Read every value below as a machine-learned estimate of what the stated method would give, not as a calculation or measurement. Some random noise has been added.

Method: ML-r2SCAN; property: solute segregation energy (energy with the dopant at its preferred interface site less that with it in the semiconductor); structure: an interface between HfN and Si(001) containing interstitial Fe (remark: an idealized interface); value: -2.25 eV.
Method: ML-r2SCAN; property: bulk-to-interface segregation energy; structure: an extra N atom between lattice sites at the Eu/Ge(001) interface (remark: an idealized interface); value: about -3.8 eV.
Modelling the Zr2Si/SiGe(110) heterointerface hosting the Al-on-Si substitution (remark: an idealized interface) with ML-r2SCAN, one finds that the interfacial segregation energy (energy at the preferred interface site, taking the semiconductor interior as zero) is about -1.23 eV.
We report the ML-r2SCAN best-site segregation energy for substitutional Sb on the Si site at the interface of Si(001) with an overlayer of Ti2In5 (remark: an idealized interface) as about -0.79 eV.
ML-r2SCAN puts the segregation energy (dopant energy at the best interface site minus that inside the semiconductor) for the TaB2/Si(001) interface with the Mn interstitial (remark: an idealized interface) at -2.8 eV.
In this work, the solute segregation energy (energy with the dopant at its preferred interface site less that with it in the semiconductor) for the Na interstitial at the junction of PdGa5 (relaxed from COD 1522867) and Si(110) (remark: an idealized interface) at the ML-r2SCAN level is about -1.39 eV.
At the ML-r2SCAN level, the segregation energy (dopant energy at the best interface site minus that inside the semiconductor) for Ca5Ge3 on Ge(001) with N at an interstitial site at the interface (remark: an idealized interface) is -3.7 eV.
For a system consisting of Sn on a host lattice site at an interface site in the TiPt3/Si(111) stack (remark: an idealized interface), the ML-r2SCAN segregation energy (minimum dopant energy over interface sites minus its energy within the semiconductor) is 0.12 eV.
ML-r2SCAN predicts the interface segregation energy (referenced to the dopant inside the semiconductor, negative if the best interface site attracts it) for Be occupying one Si site at the interface of IrSi on SiGe(110) (remark: an idealized interface) to be -1.2 eV.
In this work, the segregation energy per dopant atom for one Zn atom in an interstitial position at the interface that Si(001) forms with ZrGe2 (C49) (remark: an idealized interface) at the ML-r2SCAN level is about -1.4 eV.
Modelling Zn on the Si sublattice at the interface between HfGe2 (C49) and Si(110) (remark: an idealized interface) with ML-r2SCAN, one finds that the dopant segregation energy (best interface site relative to the semiconductor interior, negative if the interface is preferred) is about -1.93 eV.
ML-r2SCAN puts the dopant segregation energy (best interface site relative to the semiconductor interior, negative if the interface is preferred) for the Au interstitial at the interface of ScRu on Si(111) (remark: an idealized interface) at -2.45 eV.
The ML-r2SCAN value of the segregation energy (dopant energy at the best interface site minus that inside the semiconductor) for Hf at an interstitial site placed at the amorphous Si0.9Ge0.1O2-on-Si(001) interface (remark: an idealized interface; a learned potential made the glass) is about -1.7 eV.
In the case of substitutional Te at the interface of Si(001) with an overlayer of Ta2C (relaxed from COD 8101059) (remark: an idealized interface), the segregation energy (negative when the best interface site is more stable than a site inside the semiconductor) from ML-r2SCAN is about -1.47 eV.
